compound; space group; theory; mean interband ε2 from 800 to 2500 nm
CaIr2N2Sr; #115; ML-r²SCAN; 16